# Surrogate-model predictions for known or invented materials

monolayer SnSe on a Nb2CS2 electrode
functional: ML-r2SCAN+rVV10
unrelaxed work of separation: 0.4 J/m²

monolayer PtTe2 on a Pt3Sn(111) electrode
functional: ML-r2SCAN+rVV10
unrelaxed work of separation: 1.4 J/m²

monolayer TiS3 on Ru(0001)
functional: ML-r2SCAN+rVV10
unrelaxed work of separation: 3.0 J/m²

monolayer MoSi2N4 on a ZrN(100) electrode
functional: ML-r2SCAN+rVV10
unrelaxed work of separation: 0.7 J/m²

monolayer arsenene on VTe2
functional: ML-r2SCAN+rVV10
unrelaxed work of separation: 0.3 J/m²

monolayer GeS on a Sb(01-12) electrode
functional: ML-r2SCAN+rVV10
unrelaxed work of separation: 0.4 J/m²

monolayer WSe2 on a MoSi2(110) electrode
functional: ML-r2SCAN+rVV10
unrelaxed work of separation: 0.6 J/m²

monolayer antimonene on an Au(111) electrode
functional: ML-r2SCAN+rVV10
unrelaxed work of separation: 0.9 J/m²

monolayer BiOBr on As(01-12)
functional: ML-r2SCAN+rVV10
unrelaxed work of separation: 0.3 J/m²

monolayer GaSe on a NbSe2 electrode
functional: ML-r2SCAN+rVV10
unrelaxed work of separation: 0.3 J/m²

monolayer BiOCl on Ta2Se
functional: ML-r2SCAN+rVV10
unrelaxed work of separation: 0.3 J/m²

monolayer MoS2 on W(111)
functional: ML-r2SCAN+rVV10
unrelaxed work of separation: 2.2 J/m²

monolayer ZrS3 on a Ti2CCl2 electrode
functional: ML-r2SCAN+rVV10
unrelaxed work of separation: 0.3 J/m²

monolayer ZrNCl on a Zn(0001) electrode
functional: ML-r2SCAN+rVV10
unrelaxed work of separation: 0.3 J/m²

monolayer MoS2 on a Rh(110) electrode
functional: ML-r2SCAN+rVV10
unrelaxed work of separation: 1.9 J/m²

monolayer phosphorene on an Y(0001) electrode
functional: ML-r2SCAN+rVV10
unrelaxed work of separation: 3.9 J/m²